Learned estimates of DFT results:

[ML-r²SCAN] Ba₆Ag₇ (space group I4/mmm, no. 139): estimated bandgap = 0.00 eV
[ML-r2SCANh] Rb₂SnS₂ (space group Pbca, no. 61): estimated bandgap = 2.77 eV